Estimates for ideal, clean interfaces

Compound	Theory	Remark	Interfacial work of separation [J/m²]
L12 VRh3(111) covered by bcc Na(110)	ML-predicted r2SCAN+rVV10	-	1.63
cubic Fe3O4(100) covered by NaCl-type ThGe(100)	ML-predicted r2SCAN+rVV10	-	2.2
cubic Ir3Ge7(110) covered by cubic Sr3SnO(110)	ML-predicted r2SCAN+rVV10	-	1.68
cubic NaBr(100) covered by cubic TaN(100)	ML-predicted r2SCAN+rVV10	this method failed a lab check: work of separation	0.37
L12 CuAu3(110) covered by C15 NdPt2(110)	ML-predicted r2SCAN+rVV10	-	3.24
CrB-type TaB(010) covered by monoclinic Ta2Te3(20-1)	ML-predicted r2SCAN+rVV10	-	1.98
cubic VN(100) covered by NaTl-type LiGa(100)	ML-predicted r2SCAN+rVV10	-	1.33
tetragonal InGaP2(001) [zincblende (100)] covered by cubic GaP(100)	ML-predicted r2SCAN+rVV10	-	2.21
cubic GaAs(100) covered by rhombohedral CuAlO2(01-12)	ML-predicted r2SCAN+rVV10	-	0.76
orthorhombic SiS2(010) covered by cubic Na2Se(111)	ML-predicted r2SCAN+rVV10	-	0.2
cubic DyH2(110) covered by hexagonal Pt2Ge(10-10)	ML-predicted r2SCAN+rVV10	-	2.71
cubic PbSe(110) covered by rhombohedral ScCl3(0001)	ML-predicted r2SCAN+rVV10	-	0.22
orthorhombic NiGe(001) covered by TiSi2(001) (Cmcm)	ML-predicted r2SCAN+rVV10	-	2.23
cubic AcH2(110) covered by tetragonal Mo5Si3(110)	ML-predicted r2SCAN+rVV10	-	1.61
Pnma Ru2Si(001) on I41md NbAs(001)	ML-predicted r2SCAN+rVV10	-	4.62
film of Al3Sc(111) on NbSi2(0001)	ML-predicted r2SCAN+rVV10	this method has passed no lab check, and failed one on pairs that react	3.22